Surrogate-model predictions

formula	space group	system	theory	migration barrier [eV]
4H-carborundum	P6<sub>3</sub>mc, #186	Mn<sub>i</sub> diffusion, +3 charge state	surrogate HSE06	2.8